# Properties predicted by machine learning (not simulated directly)

Formula & Symmetry & System & Theory & Work function [eV] \\
\hline
(130)-oriented BaPdAg2 surface & #63 & - & ML-r2SCAN & 3.01 \\
MgCu2As3 & Immm & (015) surface & ML-r2SCAN & 4.63 \\
(31-2)-oriented Cu2Fe5 surface & #15 & - & ML-r2SCAN & 4.74 \\
(110)-oriented La8Ni5IrRu2Pt6 surface & #25 & - & ML-r2SCAN & 3.01 \\
(100)-oriented PuGe surface & #225 & - & ML-r2SCAN+rVV10 & 3.82 \\
(110)-oriented V3Zn surface & #223 & - & ML-r2SCAN & 4.12 \\
Zr2TcOs & Fm-3m & (110) surface & ML-r2SCAN & 4.28 \\
(001)-oriented BaSn2Pt surface & #107 & - & ML-r2SCAN & 2.85 \\
(130)-oriented Fe2CoIr4Os3Pt2 surface & #63 & - & ML-r2SCAN & 5.07 \\
AgSeTe & P-3m1 & (0001) surface & ML-r2SCAN & 5.22 \\
(110)-oriented CaGe4 surface & #12 & - & ML-r2SCAN & 3.97 \\
(010)-oriented MnMo2Zr3N6 surface & #12 & - & ML-r2SCAN & 3.04 \\
(111)-oriented La3PtO surface & #221 & - & ML-r2SCAN+rVV10 & 3.05 \\
(021)-oriented V5B6 surface & #65 & - & ML-r2SCAN & 4.35 \\
(112)-oriented ErScAl surface & #139 & - & ML-r2SCAN & 3.65 \\
HfCu2P2 & P-3m1 & (01-11) surface & ML-r2SCAN & 4.25 \\